At the ML-r2SCAN level, Ca2MnZrS5 (C2/c, monoclinic) shows an incompressibility of 56 GPa. At the ML-r2SCAN+rVV10 level, Zn3Ir2 (P-3m1, trigonal) shows an incompressibility of 180 GPa. At the ML-r2SCAN+U level, CaSrNiMoO6 (P4/nmm) shows an incompressibility of 154 GPa. According to ML-r2SCAN, Nb2RuSe4 (C2/m) has an incompressibility of 103 GPa. According to ML-r2SCAN, CaIn2Te4 (R-3m, rhombohedral) has an incompressibility of 20.5 GPa. According to ML-r2SCAN, ThRh2Ge2 (P4/nmm, tetragonal) has an incompressibility of 165 GPa. According to ML-r2SCAN+rVV10, KLaP2S6 (P21/c, monoclinic) has an incompressibility of 26.3 GPa. At the ML-r2SCAN level, Ti2AuC (Cmcm, orthorhombic) shows an incompressibility of 176 GPa.